Estimates, from a fitted model

Columns: ML-estimated c-axis lattice constant [Å]; ML-estimated bulk modulus [GPa]; ML-estimated formation enthalpy per atom [eV/atom]; ML-estimated Debye temperature [kelvin]; ML-estimated melting temperature T_m [K]
Sr₂Mn₃(SO)₂ (I4/mmm): 16.69 69 -1.95 301 1769
Mn₂.₇₃Fe₀.₂₇Sn (P6₃/mmc): 5.82 80 -0.04 299 1267
Al₀.₉As₀.₁ (R3̄m): 6.30 75 -0.10 404 947
V₂BiAs₃O₁₂ (P6₃/m): 9.05 59 -1.76 358 1183
Ni₁.₀₄S₀.₉₁Se₀.₀₉ (P4/nmm): 5.37 110 -0.49 383 1364
Eu₀.₈₂V₀.₁₈ (P6/mmm): 6.17 17 0.03 135 954
MnSi(SrO₃)₂ (R3̄): 12.20 150 -2.91 538 1810
Eu3MoO6F3 (P63/m): 7.06 110 -3.32 353 1679